Estimates for ideal, clean interfaces

Compound; Method; Work of interfacial separation [J m-2]
cubic ThN (111) deposited on rhombohedral Zr₃O (101̄1); ML-r2SCAN+rVV10; 2.5